# Approximate values from a learned model for real and hypothetical materials (not first-principles results)

[ML-r2SCAN+rVV10 with HSE06 band edges] cubic Ge(110)/tetragonal AgGaSe2(110) interface: valence band lineup (Ge measured from AgGaSe2) = 1.18 eV
[ML-r2SCAN+rVV10 with HSE06 band edges] tetragonal KAgO(101)/tetragonal PtS(101) interface: valence band lineup (KAgO measured from PtS) = -0.80 eV
[ML-r2SCAN+rVV10 with HSE06 band edges] I-42d CuGaS2(110) on P-3m1 La2O3(0001): valence band lineup (CuGaS2 measured from La2O3) = 1.77 eV
[ML-r2SCAN+rVV10 with HSE06 band edges] cubic PtP2(100)/tetragonal AlInP2(001) [zincblende (100)] interface, fit 3: valence band lineup (PtP2 measured from AlInP2) = 0.40 eV
[ML-r2SCAN+rVV10 with HSE06 band edges] cubic Li2Te(110)/tetragonal CuInS2(101) interface, fit 3: valence band lineup (Li2Te measured from CuInS2) = -0.30 eV
[ML-r2SCAN+rVV10 with HSE06 band edges] I-42d CuGaTe2(110) on Pnma Sb2S3(100): valence band lineup (CuGaTe2 measured from Sb2S3) = 1.20 eV
[ML-r2SCAN+rVV10 with HSE06 band edges] Fd-3m Y2Ti2O7(110) on R-3c ScBO3(10-14): valence band lineup (Y2Ti2O7 measured from ScBO3) = 0.26 eV
[ML-r2SCAN+rVV10 with HSE06 band edges] trigonal SnSe2(0001)/β-SiB3(110) interface: valence band lineup (SnSe2 measured from SiB3) = 0.09 eV